Estimates from a network trained on simulations for known or invented materials.

1. hexagonal WC(11-20)/hexagonal ZnS(0001)A [4H polytype] interface: ML-r2SCAN+rVV10 (remark: this method failed a lab check) work of interfacial separation 2.12 J/m^2